Estimates for ideal, clean interfaces

{"formula": "R-3m LiPb(11-20) on Pm-3m NbO(100)", "xc": "surrogate r2SCAN+rVV10", "W_sep [J m-2]": 2}
{"formula": "Fm-3m ScAs (100)/F-43m GaAs (100)", "xc": "surrogate r2SCAN+rVV10", "remark": "this method failed a lab check: work of separation", "W_sep [J m-2]": 1.4}
{"formula": "P63/mmc Ru(10-10) on I-42d MgGeP2(001)", "xc": "surrogate r2SCAN+rVV10", "remark": "this method failed a lab check: work of separation", "W_sep [J m-2]": 3.3}
{"formula": "I4/mcm Co2B(110) on Fm-3m ThN(100)", "xc": "surrogate r2SCAN+rVV10", "W_sep [J m-2]": 3.5}
{"formula": "R-3m Sb (0001)/Pmn21 Ag3PS4 (010)", "xc": "surrogate r2SCAN+rVV10", "remark": "this method failed a lab check: work of separation", "W_sep [J m-2]": 0.4}
{"formula": "Pm-3m Sr3BiN (110)/R-3c GaF3 (01-12)", "xc": "surrogate r2SCAN+rVV10", "W_sep [J m-2]": 1.1}
{"formula": "P4/mbm YB4 (110)/P42/mnm MoO2 (100)", "xc": "surrogate r2SCAN+rVV10", "W_sep [J m-2]": 2.7}
{"formula": "P-3m1 PtS2 (0001)/R-3m Bi2Te2S (0001)", "xc": "surrogate r2SCAN+rVV10", "W_sep [J m-2]": 0.3}
{"formula": "Pm-3m YZn (111)/Fm-3m SrO (100)", "xc": "surrogate r2SCAN+rVV10", "remark": "this method failed a lab check: work of separation", "W_sep [J m-2]": 1.1}
{"formula": "P-3m1 SrMg2As2 (10-11)/P212121 BeO2H2 (101)", "xc": "surrogate r2SCAN+rVV10", "W_sep [J m-2]": 0.5}
{"formula": "Pt(001) on NaCl(110) (rock salt structure)", "xc": "surrogate r2SCAN+rVV10", "remark": "this method failed a lab check: a work of adhesion's change between two substrates", "W_sep [J m-2]": 0.7}
{"formula": "Fm-3m MgO (100)/R-3m RbYS2 (0001)", "xc": "surrogate r2SCAN+rVV10", "W_sep [J m-2]": 0.2}
{"formula": "P63/mmc Zn(0001) on P6322 Ni3N(10-11)", "xc": "surrogate r2SCAN+rVV10", "W_sep [J m-2]": 3.7}
{"formula": "P42/mnm CrO2 (101)/P-3m1 Nd2O2Se (0001)", "xc": "surrogate r2SCAN+rVV10", "remark": "this method failed a lab check: work of separation", "W_sep [J m-2]": 1.7}
{"formula": "Ca (001) bonded to CoSi2 (110)", "xc": "surrogate r2SCAN+rVV10", "remark": "this method has passed no lab check, and failed one on pairs that react", "W_sep [J m-2]": 2.3}
{"formula": "P43212 ZnP2 (001)/R-3m Bi2Te2Se (0001)", "xc": "surrogate r2SCAN+rVV10", "W_sep [J m-2]": 0.3}
{"formula": "Pm-3m MgAu (110)/Fd-3m LaPt2 (110)", "xc": "surrogate r2SCAN+rVV10", "W_sep [J m-2]": 2.2}
{"formula": "P6/mmm SrAg5 (10-10)/Im-3m Ta (100)", "xc": "surrogate r2SCAN+rVV10", "W_sep [J m-2]": 2.9}
{"formula": "I4/mmm In(110) on C2/m Nb2Se(001)", "xc": "surrogate r2SCAN+rVV10", "W_sep [J m-2]": 0.9}
{"formula": "P42/mnm MoO2(101) on P-3m1 TiSe2(0001)", "xc": "surrogate r2SCAN+rVV10", "W_sep [J m-2]": 0.7}
{"formula": "P-3m1 CaMg2N2(0001) on Fm-3m KI(100)", "xc": "surrogate r2SCAN+rVV10", "W_sep [J m-2]": 0.3}
{"formula": "R-3m PtTe (0001)/R3m InSe (0001)", "xc": "surrogate r2SCAN+rVV10", "remark": "this method failed a lab check: work of separation", "W_sep [J m-2]": 0.4}
{"formula": "Pm-3m PrHg (100)/Im-3m Na (100)", "xc": "surrogate r2SCAN+rVV10", "W_sep [J m-2]": 0.9}
{"formula": "Im-3m Mo(100) on I41/amd Zr9S2(001)", "xc": "surrogate r2SCAN+rVV10", "W_sep [J m-2]": 5}
{"formula": "Cmcm La3TaO7 (001)/Fm-3m CaF2 (110)", "xc": "surrogate r2SCAN+rVV10", "W_sep [J m-2]": 1.7}
{"formula": "Im-3m Na (100)/Fm-3m ZrC (100)", "xc": "surrogate r2SCAN+rVV10", "W_sep [J m-2]": 0.8}
{"formula": "Fm-3m Al (100)/P63/mmc Hf3Al3C5 (0001)", "xc": "surrogate r2SCAN+rVV10", "W_sep [J m-2]": 2.3}
{"formula": "Fm-3m LuS (100)/F-43m BN (110)", "xc": "surrogate r2SCAN+rVV10", "remark": "this method failed a lab check: work of separation", "W_sep [J m-2]": 1.6}
{"formula": "Fm-3m Cu (110)/F-43m ScAuSn (110)", "xc": "surrogate r2SCAN+rVV10", "remark": "this method failed a lab check: work of separation", "W_sep [J m-2]": 2.8}
{"formula": "Fd-3m HfW2 (100)/R-3 SbI3 (0001)", "xc": "surrogate r2SCAN+rVV10", "remark": "this method failed a lab check: work of separation", "W_sep [J m-2]": 1.8}
{"formula": "Pm-3m YPt3 (110)/C2/c Cu6Sn5 (100)", "xc": "surrogate r2SCAN+rVV10", "W_sep [J m-2]": 3.3}
{"formula": "I-4 ZnIn2Se4(001) on Pnma CaZrO3(010)", "xc": "surrogate r2SCAN+rVV10", "W_sep [J m-2]": 1.1}